Surrogate-model predictions

monoclinic HfO2, P_Hf-P_Hf pair; ML-estimated HSE06; binding energy of the pair in charge state -6 -0.39 eV
wurtzite GaN (space group P63mc), complex of the Y-on-Ga substitution and one Mg atom in place of a host Ga atom at nearest-neighbour separation; ML-HSE06; binding energy of the neutral pair 0.08 eV
diamond cubic Si (space group Fd-3m), nearest-neighbor pair of a Be_i interstitial and a Ga atom occupying a Si site; estimated HSE06; neutral-state association energy 1.17 eV
θ-Al2O3, substitutional Ca on the Al site and the O monovacancy on neighbouring sites; ML-predicted HSE06; E_B (neutral) 3.7 eV